Properties predicted by machine learning for real and hypothetical materials:

ML-r²SCAN run on Y2ZrCo2 [Immm] finished: electron-phonon resistivity at 300 K = 60 μΩ cm
ML-r²SCAN run on Bi6S5 [I4/mcm] finished: electron-phonon resistivity at 300 K = 96 μΩ cm
ML-r²SCAN run on Mg6ScSbAs3 [P-3m1] finished: electron-phonon resistivity at 300 K = 65 μΩ cm
ML-PBEsol with spin–orbit coupling run on NiRh7N16 [P-3m1] finished: electron-phonon resistivity at 300 K = 47 μΩ cm
ML-GGA-PBEsol run on Mn3P [Pm-3m] finished: electron-phonon resistivity at 300 K = 53 μΩ cm
ML-r²SCAN run on Mn5Ga3O [Pmma] finished: electron-phonon resistivity at 300 K = 75 μΩ cm
ML-GGA-PBEsol run on YRu2VB8 [Fmmm] finished: electron-phonon resistivity at 300 K = 30.3 μΩ cm
ML-r²SCAN run on Pt3Ga2 [R-3] finished: electron-phonon resistivity at 300 K = 22.8 μΩ cm
ML-r²SCAN run on YbAu2 [R3m] finished: electron-phonon resistivity at 300 K = 17.7 μΩ cm
ML-r²SCAN run on YZn10Al2 [Fmmm] finished: electron-phonon resistivity at 300 K = 14.2 μΩ cm
ML-r²SCAN run on VMnP2 [Pmc2_1] finished: electron-phonon resistivity at 300 K = 75 μΩ cm
ML-r²SCAN run on Al4Cu2S7O [R3m] finished: electron-phonon resistivity at 300 K = 63 μΩ cm